compound	symmetry	method	result
TaTe2PRu2	Pm, No. 6	ML-r²SCAN	imaginary dielectric function ε_2 (interband only) at 1 eV 12.1
Pd4Cu3Bi	P4/nbm, No. 125	ML-r²SCAN	C_abs/V of a small sphere in water (700–1350 nm) 4.23 μm²/μm³
ZnGaAg4AuSe5	Cmcm, No. 63	ML-r2SCAN with spin–orbit coupling	linear spin-splitting coefficient of the conduction band 0.0000 eV Å
H17C10N5O2	P2_1, No. 4	ML-r2SCAN with spin–orbit coupling	spin-splitting coefficient α_VB 0.0019 eV Å
cubic yttrium oxide (110) with a hexagonal chromium aluminum carbide (0001) overlayer	-	ML-r2SCAN+rVV10	interfacial dipole shift 2.95 eV
Rb3Zn2TlS6	C2/m, No. 12	ML-r2SCAN+rVV10	DOS effective mass m*_DOS (holes) 5.2 m₀
Sc5Al3Cu4SiNi2	P-4m2, No. 115	ML-r²SCAN	reflectivity for light of wavelength 633 nm 54.8 %
Hf7Sc2Al2B4O26	P-1	ML-r2SCAN0	predicted smallest direct band-gap energy E_g,dir 7.44 eV